ML estimates for real and hypothetical materials (not simulated directly):

Calculations on YScZn6 (#200) with ML-r²SCAN yield a Fermi velocity vF (rms) of 5.47 ×10⁵ m/s.

Calculations on Ce4Ir3 (I-43d) with ML-r²SCAN yield a Fermi velocity vF (rms) of 1.22 ×10⁵ m/s.

Calculations on Sc4RhAl (C2/c) with ML-r²SCAN yield a Fermi velocity vF (rms) of 2.01 ×10⁵ m/s.

Calculations on La3Pt7Ga4 (C2/m) with ML-r²SCAN yield a Fermi velocity vF (rms) of 3.97 ×10⁵ m/s.

With ML-r²SCAN, we obtain for Pd3Cu5 (#65) a Fermi velocity vF (rms) of 7.90 ×10⁵ m/s.

Calculations on Nb6IrRu (#200) with ML-r²SCAN yield a Fermi velocity vF (rms) of 4.27 ×10⁵ m/s.

Calculations on La2Zn3InSiSn3 (#47) with ML-r²SCAN yield a Fermi velocity vF (rms) of 7.36 ×10⁵ m/s.

With ML-r²SCAN, we obtain for YSiPd5C3 (#156) a Fermi velocity vF (rms) of 3.98 ×10⁵ m/s.